KPb2CrBr8 [Pc] by ML-r²SCAN+U+rVV10 -> CBM effective mass 9 mₑ
HfMg3Ni4WO12 [R-3] by ML-r²SCAN+U -> CBM effective mass 4 mₑ
monoclinic CsBaAs3 [#12] by ML-r²SCAN+rVV10 -> CBM effective mass 0.8 mₑ
monoclinic Ca(NH3)2Cl2 [#12] by ML-r²SCAN+rVV10 -> CBM effective mass 0.5 mₑ
Y3Ga6PPt2O12 [C2/c] by ML-r2SCAN -> CBM effective mass 0.5 mₑ
Rb3CeHf2Al3S12 [C2/c] by ML-r²SCAN+rVV10 -> CBM effective mass 28 mₑ
orthorhombic CsRbPdBr4 [#47] by ML-r²SCAN+rVV10 -> CBM effective mass 0.9 mₑ
MnZn3O4 [Cm] by ML-HSE06 with spin-orbit coupling where it matters, over all directions -> CBM effective mass 0.26 mₑ
tetragonal NaLiZn2As2 [#122] by ML-r2SCAN -> CBM effective mass 0.09 mₑ
monoclinic CaMg5O6 [#12] by ML-r2SCAN -> CBM effective mass 0.4 mₑ
monoclinic Mn3GeTa8O24 [#3] by ML-r²SCAN+U -> CBM effective mass 6 mₑ
Ba2Sm2Cu2S3O3 [Cmcm] by ML-r²SCAN+rVV10 -> CBM effective mass 0.8 mₑ
monoclinic C8H6O5Pb [#14] by ML-r²SCAN+rVV10 -> CBM effective mass 3 mₑ
monoclinic Ba4Sc3Zn2Ag3Se12 [#9] by ML-r2SCAN -> CBM effective mass 1.5 mₑ
monoclinic Na2UMoO6 [#14] by ML-r²SCAN+U -> CBM effective mass 2.0 mₑ
Cs6CdPb8 [Pa-3] by ML-r²SCAN+rVV10 -> CBM effective mass 0.8 mₑ
trigonal Cs2NpCl6 [#164] by ML-r²SCAN+rVV10 -> CBM effective mass 17 mₑ
trigonal K3FeP2O6 [#164] by ML-r²SCAN+U -> CBM effective mass 4 mₑ
triclinic Fe4CoAs2O11 [#1] by ML-r²SCAN+U -> CBM effective mass 4 mₑ
tetragonal BaLaCuCoO5 [#99] by ML-r²SCAN+U -> CBM effective mass 1.1 mₑ
monoclinic CaTa2MoO8 [#13] by ML-r²SCAN+U -> CBM effective mass 5 mₑ
SnSbSe2Cl [C2/m] by ML-r²SCAN+rVV10 -> CBM effective mass 0.26 mₑ
monoclinic Lu2SnO5 [#15] by ML-r2SCAN -> CBM effective mass 0.4 mₑ
triclinic Ag2Mn3(P2O7)2 [#2] by ML-r²SCAN+U -> CBM effective mass 0.5 mₑ